According to ML-r²SCAN, CuAlSnS4 (I-4) has a static ε_r of 8.9.